All values below are estimates from a machine-learned model of what the named method would give, not calculations or measurements. Some random noise has been added.

The ML-predicted HSE06 number for the pairing energy for neutral defects (isolated defects minus complex) of Fe$_\text{i}$–Pt$_\text{i}$ in corundum (alumina) is 1.7 eV.
If you need the defect-pair binding energy for the nearest-neighbour pair of cadmium on the W sublattice and the fluorine adatom in 1L WSe2 (remark: all defects neutral), ML-predicted HSE06 gives 1.8 eV.
Next is the Pd (111)/BeO (10-10) boundary decorated with hydrogen impurities at 1.1e15 cm⁻² (remark: not checked against measurements), where ML-predicted r²SCAN puts the relaxed interfacial work of separation at 0.19 J/m².
Evaluating the binding energy E$_{b}$ (> 0 is attractive) for neutral defects for a magnesium–ruthenium defect pair (Mg$_{\mathrm{Ge}}$–Ru$_{\mathrm{i}}$) in germanium with ML-predicted HSE06 gives 2.2 eV.
The relaxed interfacial work of separation that ML-predicted r2SCAN+rVV10 assigns to Fe (110) on Hf-ended SrHfO3 (010) with nitrogen at an areal density of 6.0 nm^-2 between them (remark: this method failed a lab check: a work of adhesion's change between two substrates) is 1.4 J/m².
With the ML-predicted HSE06 functional, the pair binding energy for neutral defects (energy cost of separating the pair) for a substitutional antimony impurity at the germanium site paired with silver in an interstitial position in zincblende SiGe (an ordered alloy) works out to about 0.2 eV.
Going by ML-predicted r²SCAN, the best-site segregation energy for interstitial ruthenium at the interface of Li on SiGe (110) (remark: an idealized interface) should be -0.95 eV.
Within the ML-predicted r²SCAN approximation, the interface segregation energy (lowest-energy interface site minus semiconductor bulk site) for substitutional silicon on the Ge site in the interfacial region of V3Pt (relaxed from COD 1538794)/Ge (110) (remark: an idealized interface) takes the value -0.3 eV.
